Surrogate-model predictions

According to estimated HSE06, the Na_i–Sr_Al pair in α-alumina (remark: shallow levels aren't counted) has a transition level above valence band (0/-2) of 7.89 eV.